Machine-learning estimates for materials that may not exist

Crystal, Theory, Interface energy per unit area [J/m²]
Ru2B3 on diamond(001), ML-DFT-r2SCAN, 3.94
Hf on top of diamond(110), ML-DFT-r2SCAN, 2.30